Approximate values from a learned model for known or invented materials (not simulated directly).

| Formula | Symmetry | Case | Method | Remark | Transition level above valence band (0/-1) [eV] |
|---|---|---|---|---|---|
| sulvanite-type Cu₃TaTe₄ | - | interstitial Ta | ML-r2SCAN+rVV10 with HSE06 band edges | further charges may be stable | 1.46 |
| Na3HgBi | R3m | Pr on Hg's site | ML-r2SCAN with HSE06 band edges | further charges may be stable; 4f levels left out | 0.49 |
| KSbTe2 | Fd-3m | C on Sb's site | ML-r2SCAN with HSE06 band edges | further charges may be stable | 0.35 |
| Mg4Nb2O9 | P-3c1 | Cl on O's site | ML-DFT-HSE06 | further charges may be stable | 4.56 |